This document contains no calculations or measurements, only machine-learned estimates of what each named method would give. Some random noise has been added.

The short answer is that the ML-estimated r2SCAN best-site segregation energy for an interstitial Al atom at the interface that Ge(110) forms with AuGa (remark: an idealized interface) is -2.3 eV.
[ML-estimated HSE06] The binding energy (energy released when two neutral defects form a neutral pair) for the first-neighbour pair formed by the Ti interstitial and Se occupying one O site in monoclinic HfO2 is about 0.2 eV.
For an interface between NbSi2 and SiGe(001) containing F at an interstitial site (remark: an idealized interface), the ML-estimated r2SCAN interface segregation energy is about -0.5 eV.
We consider a pair of adjacent defects in zinc-blende GaP comprising substitutional Mn on the Ga site and a vacancy left by a missing P atom (remark: all defects neutral), for which the ML-estimated HSE06 binding energy is about 0.46 eV.
Within ML-estimated r2SCAN+rVV10, the relaxed work of separation for Cu(111) deposited over H at a coverage of 2/3 ML on ZrO2-ended cubic perovskite-type BaZrO3(001) (remark: this method failed a lab check: a work of adhesion's change between two substrates) comes to 0.8 J/m2.
What does ML-estimated HSE06 give for the neutral-interstitial binding energy of the defect in germanium made by adding an interstitial Cr atom to the SbV complex? 3.1 eV.
The short answer is that the ML-estimated HSE06 neutral-pair binding energy for the nearest-neighbour pair of C at an interstitial site and Ni at a site normally held by Ge in germanium is 1.8 eV.
[ML-estimated r2SCAN] The dopant segregation energy (best interface site relative to the semiconductor interior, negative if the interface is preferred) for Ni3Sn4 on Si(001) with the Mg_Si substitutional defect at the interface (remark: an idealized interface) is -2.4 eV.
As for interstitial Zn at the plane of contact between NiGe and Ge(111) (remark: an idealized interface), the segregation energy (negative when the best interface site is more stable than a site inside the semiconductor) with ML-estimated r2SCAN comes out at -2.3 eV.
In the ML-estimated HSE06 description of Ag on the Si sublattice with a single B interstitial as its nearest neighbour in SiGe, ordered as zinc blende (the real alloy is random), the binding energy (drop in energy from two distant neutral defects to one neutral pair) is 2.6 eV.
Using ML-estimated HSE06, we find that the interstitial trapping energy for the defect in Si made by adding one O atom in an interstitial position to a vacancy whose nearest neighbours include four Se (remark: all defects neutral) is 1.3 eV.
For the W_i defect adjacent to an extra Pt atom between lattice sites in SiGe (F-43m), ML-estimated HSE06 gives the neutral-state binding energy as 0.7 eV.
ML-estimated r2SCAN | Si2N2O(110) (sinoite structure) coated with Sc(0001), with N at a coverage of 1.30 ML at the boundary (remark: not checked against measurements) | relaxed separation energy per unit area | 1.8 J/m2
Note that the ML-estimated HSE06 neutral-state binding energy for a complex of the In-on-Si substitution and Cr at a site normally held by Si at nearest-neighbour separation in silicon is 0.70 eV.
ML-estimated r2SCAN | interstitial Li at the plane of contact between amorphous Dy0.9Si0.1O1.55 and SiGe(001) (remark: an idealized interface; a learned potential made the glass) | segregation energy (negative when the best interface site is more stable than a site inside the semiconductor) | -2.4 eV
